Rough figures, taken from calculations and perturbed at random

- hexagonal La2O3, substitutional Zr on the La sublattice paired with an extra, interstitial H atom: approximate HSE06 E(+2/0) − E_VBM 3.72 eV
- rock-salt ZrN, C atom at an interstitial site: approximate r2SCAN energy barrier for diffusion (excluding formation) (in all three dimensions) 2.22 eV
- monoclinic HfO2 (space group P21/c), Nb_Hf-Y_Hf complex: approximate HSE06 defect-pair binding energy for Nb_Hf(+1) + Y_Hf(0) → Nb_Hf–Y_Hf(+1) 0.13 eV
- c-Si, antimony in place of one silicon atom next to antimony on the silicon site: approximate HSE06 fixed-charge binding energy for Sb_Si(+1) + Sb_Si(+1) + e⁻ → Sb_Si–Sb_Si(+1) -0.23 eV
- zinc-blende ZnSe, interstitial Co [+1], unpaired electrons: 2: approximate r2SCAN migration barrier (in all three dimensions) 0.77 eV
- HfZrO4 (space group Pc), Al in place of one Hf atom beside an Al_Hf substitution, an ordered alloy: approximate HSE06 equilibrium binding energy at mid-gap -0.06 eV
- 4H-SiC, Ga_Si-S_C pair: approximate HSE06 binding energy in the neutral charge state 3.35 eV
- rock-salt MgO, complex of Al replacing a Mg atom and a Ti_Mg substitution: approximate HSE06 +3/+2 level relative to the VBM 3.07 eV
- cubic BN, C on the B sublattice and substitutional O on the N site side by side: approximate HSE06 (remark: C_B–O_N(-3) has rearranged away from the named sites; some electrons of C_B–O_N(-3) may be the host's own) binding energy for C_B(-1) + O_N(-1) + e⁻ → C_B–O_N(-3) 2.17 eV
- bixbyite Y2O3, empty O lattice site next to the O vacancy: approximate HSE06 stabilization energy of the pair in v_O(0) + v_O(+1) → v_O–v_O(+1) 0.41 eV
- zinc-blende BAs, La interstitial in the +3 charge state: approximate HSE06 (remark: r2SCAN's barrier changed by -0.31 eV from the smaller supercell to the larger, so it may not be converged in the cell's size; The final single points moved r2SCAN's barrier by +0.19 eV, so it depends on the k-points, or on which electronic state a run finds) migration barrier (in all three dimensions) 2.14 eV
- crystalline InGaZnO4, with Ga and Zn ordered in rows, Ga on Zn's site next to Zn on Ga's site: approximate HSE06 binding energy (positive if they attract) (Fermi level at the conduction band's bottom) 0.25 eV